A fitted model's guesses

Crystal & Space group & Theory & Remark & Estimated smallest direct band-gap energy E_g,dir [eV] \\
\hline
Mg₄As₂O₉ & P3̄c1 & ML-HSE06 & - & 5.36 \\
ScBeAsS & P3m1 & ML-r2SCAN+rVV10 & - & 1.52 \\
B₄Mo₄O₁₁ & Pbam & ML-HSE06 & - & 1.84 \\
La₆ScInFe₈O₂₄ & P1 & ML-r2SCAN+U & - & 2.46 \\
elpasolite Rb₂NaErF₆ & - & ML-HSE06 & 4f levels left out & 8.91 \\
Zn₂(SO₄)S & P222₁ & ML-r2SCAN+rVV10 & - & 3.37 \\
SrMo₂O₇ (strontium molybdenum oxide) & P2₁/c & ML-r2SCAN+U+rVV10 & - & 4.09 \\
BaAuGaS₃ (barium gold gallium sulfide) & Fdd2 & ML-r2SCAN+rVV10 & - & 2.38 \\
C₂H₅O₂N & P2₁ & ML-r2SCAN+rVV10 & - & 5.62 \\
Ti₂HfO₆ (titanium hafnium oxide) & Pbcn & ML-HSE06 & - & 4.72 \\
FrKAgCl₃ (francium potassium silver chloride) & P2₁/m & ML-HSE06 & - & 4.07 \\
Cs₂Au₂Se₃ (cesium gold selenide) & C2/m & ML-r2SCAN+rVV10 & - & 1.55 \\
ordered Hg₀.₅Cd₀.₅Se & I4̄2d & ML-HSE06+D3 & - & 0.67 \\
NpOBr & R3̄m & ML-r2SCAN+rVV10 & - & 1.06 \\
CrSeF & Pmmn & ML-HSE06 & - & 1.21 \\
Ca2TeSe & Ccce & ML-r2SCAN+rVV10 & - & 2.19 \\
H₂₀C₂₀Br₂O₇ & P2₁ & ML-r2SCAN+rVV10 & - & 3.11 \\
HgAs₂ (mercury arsenide) & P1̄ & ML-r2SCANh & - & 1.10 \\
triclinic CeP₅O₁₄ & - & ML-HSE06 & - & 4.59 \\
CsLaMo₂O₈ (cesium lanthanum molybdenum oxide) & I4̄ & ML-HSE06 & - & 5.24 \\
ZnAl3TeS4 & P1 & ML-HSE06 & - & 2.72 \\
Hf₂AgBIrO₈ & P2₁/c & ML-r2SCAN & - & 0.43 \\
LaIn₂W₂N₇ (lanthanum indium tungsten nitride) & Cmc2₁ & ML-r2SCAN & - & 2.12 \\
CaBiTiSe₅ (calcium bismuth titanium selenide) & P2₁/c & ML-r2SCAN+U & - & 0.85 \\
Mn₂WO₄ (manganese tungsten oxide) & Fd3̄m & ML-HSE06 & - & 2.38 \\
Fr₂Cs₂SnCl₆ (francium cesium tin chloride) & P2₁ & ML-r2SCAN+rVV10 & - & 3.59 \\
KZn₂TlSb₂ (potassium zinc thallium antimonide) & P3̄m1 & ML-r2SCAN+rVV10 & - & 0.58 \\
Cs2Rb6Al4TlI21 & Cm & ML-HSE06 & - & 3.99 \\
CaV(PO₄)₂ & C2/m & ML-HSE06 & - & 3.03 \\
Cd₂La₂O₅ (cadmium lanthanum oxide) & R3m & ML-HSE06 & - & 3.05 \\
TbV₂ReO₁₀ (terbium vanadium rhenium oxide) & I4/m & ML-HSE06 & 4f levels left out & 3.99 \\
Mg2BeSe3 & Imm2 & ML-r2SCAN & - & 3.25 \\